Machine-learning estimates, not calculations

formula  space group  system  functional  result
α-quartz SiO2  -  first-neighbour pair formed by substitutional Fe on the Si site and Cu at an interstitial site  estimated HSE06  binding energy of the -2 complex -0.22 eV
wurtzite ZnO  -  F interstitial as a nearest neighbour of a vacant O site  ML-estimated HSE06  fixed-charge binding energy (q = -1) 0.65 eV
wurtzite GaN  P63mc  Ga at an interstitial site and one Sb atom in place of a host Ga atom on neighbouring sites  surrogate HSE06  energy gain upon Sb_Ga(+2) + Ga_i(+1) + e⁻ → Sb_Ga–Ga_i(+2) -0.22 eV
SnO2  P42/mnm  interstitial Fe atoms [+3], rutile  surrogate HSE06  activation energy for migration 0.52 eV
4H-SiC  #186  complex formed by a Sn-on-C substitution and a vanadium-on-Si substitution  ML-estimated DFT-HSE06  E_b for Sn_C⁰ + vanadium_Si⁻ → (Sn_C–vanadium_Si)⁻ (positive = bound) 0.69 eV
monoclinic ZrO2  P21/c  first-neighbour pair formed by the Sc_Zr substitutional defect and an extra Mn atom between lattice sites  ML-HSE06  pair binding energy at total charge +2 1.08 eV
polar orthorhombic HfO2  -  interstitial Al atom carrying total charge -1  ML-r2SCAN  energy barrier for diffusion (excluding formation) 1.6 eV
Si  Fd-3m  migration of interstitial cobalt, diamond-cubic, charge +2  ML-estimated r2SCAN  migration barrier 0.63 eV
cubic diamond (C)  -  extra, interstitial Cu atom beside a P_C substitution  estimated HSE06  binding energy (positive if they attract) (P_C(+1) + Cu_i(+1) → P_C–Cu_i(+2)) -1.3 eV
Ge  Fd-3m  O_Ge-V_Ge pair in charge state -1, diamond-cubic  surrogate HSE06  kinetic barrier to long-range diffusion 1.25 eV
zinc-blende GaAs  -  Zr replacing a Ga atom paired with Zr in place of one Ga atom  ML-predicted HSE06  pair binding energy for a Fermi level at the valence band's top -0.25 eV
wurtzite AlN  -  I_N-Sn_Al pair  ML-estimated HSE06  pair binding energy (I_N(0) + Sn_Al(+1) → I_N–Sn_Al(+1)) 1.63 eV